Machine-learning estimates, not calculations

With ML-estimated HSE06, we obtain for the In_Mg-Sc_Mg pair in rock-salt MgO a complex binding energy, In_Mg(0) + Sc_Mg(0) + e⁻ → In_Mg–Sc_Mg(-1) of 0.55 eV.

Calculations on tantalum in place of one gallium atom next to zirconium substituting for gallium in β-Ga2O3 with ML-HSE06 yield a stabilization energy of the pair in Ta_Ga(+1) + Zr_Ga(+1) → Ta_Ga–Zr_Ga(+2) of -0.26 eV.

With ML-HSE06, we obtain for the Nb_Al-V_Al complex in θ-Al2O3 a complex binding energy, Nb_Al(+2) + v_Al(0) → Nb_Al–v_Al(+2) of 0.4 eV.

With ML-estimated HSE06, we obtain for the nearest-neighbour configuration of a single Ti atom replacing Hf and the Be_Hf substitutional defect in monoclinic HfO2 a binding energy (positive if they attract) (Fermi level at the host's own trapped hole's level) of 0.26 eV.

With ML-predicted HSE06, we obtain for Ca on C's site next to F on C's site in 4H-SiC a binding energy (attraction positive) for Ca_C(-2) + F_C(+1) → Ca_C–F_C(-1) of 2.63 eV.

With surrogate HSE06, we obtain for the Cl interstitial paired with substitutional Nb on the Zn site at nearest-neighbour distance in wurtzite ZnO a binding energy (attraction positive) for Nb_Zn(+3) + Cl_i(+1) → Nb_Zn–Cl_i(+4) of -1.3 eV.

With estimated HSE06, we obtain for Al on the C sublattice next to one O atom in an interstitial position in diamond an equilibrium binding energy at the conduction band's bottom of 0.01 eV.

Calculations on the Y_Si substitutional defect as a nearest neighbour of Nb occupying one Si site in α-quartz SiO2 (P3221) with ML-predicted HSE06 yield a charge-conserving binding energy for Nb_Si(+1) + Y_Si(+1) → Nb_Si–Y_Si(+2) of 0.25 eV.

Calculations on an As atom occupying a N site next to a N_i interstitial in wurtzite AlN (P63mc) with ML-predicted HSE06 yield a binding energy of the neutral pair of 0.61 eV.

With surrogate HSE06, we obtain for As on Se's site next to interstitial W in 2H-WSe2 a binding energy (positive if they attract) (between neutral defects) of 1.69 eV.

Calculations on Te on the O sublattice with the Cu_Ge substitutional defect as its nearest neighbour in α-quartz GeO2 (P3121) with ML-predicted HSE06 yield a binding energy (positive if they attract) (Fermi level at the host's own trapped hole's level) of 5.62 eV.

Calculations on a nearest-neighbor pair of interstitial F and F replacing a S atom in tungstenite (WS2) (P63/mmc) with ML-estimated HSE06 yield a reaction energy gain for F_S(0) + F_i(-1) → F_S–F_i(-1) of 0.63 eV.

Calculations on Al on Ge's site next to interstitial Cu in diamond-cubic Ge with estimated HSE06 yield a binding energy of the neutral pair of 1.17 eV.

Calculations on the Cd_i-Co_i complex in zinc-blende CdTe (F-43m) with surrogate HSE06 yield a pair binding energy (Cd_i(0) + Co_i(+1) → Cd_i–Co_i(+1)) of 0.37 eV.

Calculations on a Ta atom occupying a Be site beside a Ca atom occupying a Be site in wurtzite BeO with surrogate HSE06 yield a neutral-state association energy of 0.59 eV.

With surrogate HSE06, we obtain for the Te_Si-Co_i complex in silicon a binding energy (positive if they attract) (Te_Si(0) + Co_i(0) → Te_Si–Co_i(0)) of 0.45 eV.

With surrogate HSE06, we obtain for an extra, interstitial F atom beside Mg substituting for Y in cubic Y2O3 a binding energy (positive if they attract) (Mg_Y(-1) + F_i(0) → Mg_Y–F_i(-1)) of 0.44 eV.

Calculations on the Sb_Ga-Ta_Ga pair in zinc-blende GaSb with estimated HSE06 yield a neutral-state association energy of 0.18 eV.

Calculations on substitutional Ge on the Si sublattice next to Si replacing an O atom in zircon-type ZrSiO4 with ML-predicted HSE06 yield a binding energy (positive if they attract) (Ge_Si(0) + Si_O(-1) → Ge_Si–Si_O(-1)) of 1.03 eV.

With estimated HSE06, we obtain for the 1NN complex of Sn at a site normally held by In with Ti occupying one Ga site in InGaZnO4 (P2/m) (an ordered alloy) a defect-pair binding energy for Sn_In(+1) + Ti_Ga(+1) → Sn_In–Ti_Ga(+2) of -0.28 eV.

With estimated HSE06, we obtain for the nearest-neighbour configuration of a single C atom replacing Ga and W at a site normally held by Ga in wurtzite GaN a binding energy (positive if they attract) (C_Ga(+1) + W_Ga(+1) → C_Ga–W_Ga(+2)) of 0.47 eV.

Calculations on one Na atom in an interstitial position as a nearest neighbour of Si at a site normally held by As in zinc-blende BAs with ML-predicted HSE06 yield a binding energy with the Fermi level at the conduction band's bottom of 0.61 eV.

With estimated HSE06, we obtain for Ag on B's site next to N on B's site in bulk hexagonal BN a binding energy (positive if they attract) (Fermi level at the valence band's top) of 1.24 eV.

With ML-predicted HSE06, we obtain for P substituting for Si beside C replacing a Si atom in hafnon, HfSiO4 a binding energy when E_F lies at the conduction band's bottom of -1.41 eV.

With ML-HSE06, we obtain for substitutional Sc on the La site paired with a single Nb atom replacing La at nearest-neighbour distance in hexagonal La2O3 a pair binding energy (Nb_La(+1) + Sc_La(0) → Nb_La–Sc_La(+1)) of 0.23 eV.

With surrogate HSE06, we obtain for a complex of an In atom occupying a Si site and substitutional Se on the N sublattice in β-Si3N4 a E_B (neutral) of 5.18 eV.

Calculations on the Zn_Ce substitutional defect and an extra Cl atom between lattice sites on neighbouring sites in ceria (CeO2) (Fm-3m) with ML-predicted HSE06 yield a pair binding energy at total charge -3 of 0.91 eV.

Calculations on arsenic at an aluminum site paired with fluorine substituting for oxygen in rhombohedral LaAlO3 with ML-predicted HSE06 yield a pair binding energy (As_Al(0) + F_O(+1) → As_Al–F_O(+1)) of 0.31 eV.

With ML-estimated HSE06, we obtain for the Ge-on-Sr substitution adjacent to a single Cd atom replacing Sr in tetragonal SrTiO3 (I4/mcm) a binding energy with the Fermi level at the host's own trapped hole's level of 0.15 eV.

With ML-estimated HSE06, we obtain for the Cl_O-F_i complex in sinoite (Si2N2O) a binding energy (positive if they attract) (Cl_O(+1) + F_i(0) → Cl_O–F_i(+1)) of 0.82 eV.

With surrogate HSE06, we obtain for Ga on P's site next to Mg on In's site in zinc-blende InP a defect-pair binding energy for Ga_P(+2) + Mg_In(-1) → Ga_P–Mg_In(+1) of 1.07 eV.

Calculations on the complex formed by substitutional sulfur on the silicon site and a vanadium interstitial defect in zinc blende Si0.5Ge0.5 (F-43m) (ordered alloy) with surrogate HSE06 yield an association energy for S_Si^{+} + vanadium_i^{+} -> (S_Si–vanadium_i)^{2+} (positive means attraction) of 0.41 eV.